Rough figures, taken from calculations and perturbed at random

compound & symmetry & system & functional & migration energy along [0 0 1] [eV] \\
\hline
SiO2 & P3221 & Al migration by the interstitial mechanism, α-quartz, charge +1 & approximate DFT-r2SCAN & 1.47 \\